Machine-learning estimates, not calculations

With ML-estimated r2SCAN, we obtain for P atom at an interstitial site in charge state +3 in rutile TiO2 a migration energy of 1.41 eV.

Calculations on vacancy-mediated Sn diffusion in ZnTe (F-43m) (zinc-blende, on Zn's site, paired with a vacancy of Zn, charge 0) with ML-estimated r2SCAN yield a hopping barrier for long-range diffusion of 1.5 eV.

With ML-predicted r2SCAN, we obtain for C on the As site paired with a As vacancy, q = +2 in zinc-blende GaAs a diffusion barrier of 2.33 eV.

With ML-predicted HSE06, we obtain for Ga_int with charge +3 in In2O3 (bixbyite) a migration enthalpy of 1.02 eV.

Calculations on Si-site Ru with an adjacent Si vacancy in charge state -1 in SiC (F-43m) (3C) with ML-predicted HSE06 yield a diffusion barrier of 4.21 eV.

Calculations on Se_O–V_O pair carrying total charge +2 in rutile GeO2 with ML-HSE06 yield a migration energy of 2.89 eV.

With ML-r2SCAN, we obtain for the -1 state of interstitial Ga atoms in zinc-blende InP a kinetic barrier to long-range diffusion of 0.98 eV.

With ML-predicted r2SCAN, we obtain for the +1 state of Au interstitial in germanium a rate-limiting migration barrier of 0.17 eV.

With ML-estimated HSE06, we obtain for the Zn interstitial, q = +2 in ZrO2 (monoclinic) a migration barrier of 2.19 eV.

With ML-r2SCAN, we obtain for the +2 state of mobile interstitial Ag in HfO2 (Pca21) (polar orthorhombic) a migration energy of 1.66 eV.

Calculations on Sn_N + V_N complex in WC-type TaN with estimated r2SCAN yield a migration barrier of 5.51 eV.

With ML-r2SCAN, we obtain for As_int^+3 in Al2O3 (corundum) a migration enthalpy of 3.05 eV.